Every entry in this file is a machine-learned estimate of what the listed functional would return, not a calculated or measured result. Some random noise has been added.

Here the complex binding energy for neutral defects (positive = bound) for the (W$_{Si}$ + C$_{Si}$) complex in zincblende Si$_{0.5}$Ge$_{0.5}$ (ordered alloy) is given by ML-predicted HSE as 0.44 eV.
We consider an Y_In-N_As pair in CuAu-I ordered In₀.₅Ga₀.₅As (P4̄m2, tetragonal, an ordered alloy), for which the ML-predicted HSE binding energy (positive if they attract) (between neutral defects) is about 1.2 eV.
In ML-predicted HSE, the binding energy (positive if they attract) (between neutral defects) associated with the H–Ti complex (H_As–Ti_i) in cubic BAs (No. 216) is 3.2 eV.
Within ML-predicted HSE, the binding energy (positive if they attract) (between neutral defects) for the fluorine–strontium complex (F_i–Sr_Ge) in diamond-cubic germanium (Fd-3m, no. 227) comes to 2.4 eV.
